Predictions of a model fitted to DFT for real and hypothetical materials:

Task: estimate the ML-DD-RSH-CAM result for Al2Ge2O7 in #15.
Answer: estimated band gap 8.05 eV

Task: estimate the ML-r²SCAN+D4 result for the (0 1 0) surface of SbSe2 in #12.
Answer: surface energy σ 0.29 J m-2

Task: estimate the ML-r²SCAN+rVV10 with HSE06 band edges result for the Cu(110)/1L Bi2Se3 junction (remark: this method failed a lab check).
Answer: electron Schottky barrier -0.81 eV

Q: What does ML-r²SCAN+rVV10 give for the (0 0 1) surface of SO3 (sulfur trioxide) in #19?
A: The ionization potential (IP) is 9.84 eV.

Q: What does ML-r2SCAN meta-GGA give for NaCuCePt3 in #62?
A: The estimated band gap is 0.00 eV.

Q: What does ML-r²SCAN with hybrid band edges give for a Si0.8La0.2O1.9 gate dielectric on GaN (remark: a learned potential made the glass; this method failed a lab check)?
A: The CBO (Si0.8La0.2O1.9 relative to GaN) is 3.59 eV.

Task: estimate the ML-r2SCAN meta-GGA result for the (11-28) surface of HfBeC in #194.
Answer: E_vac − E_F 3.82 eV

Q: What does ML-HSE06+SOC give for a Ga0.875In0.125As/AlSb0.125As0.875 heterostructure, coherently strained to (001)-oriented In0.125Ga0.875As (remark: this method failed a lab check)?
A: The ΔE_v (In0.125Ga0.875As relative to AlAs0.875Sb0.125) is 0.35 eV.